Properties predicted by machine learning (not first-principles results)

Task: estimate the ML-RPBE result for the (10-1) Ag₂Ba₂Te₃ surface (#12).
Answer: RPBE adsorption energy of N 2.23 eV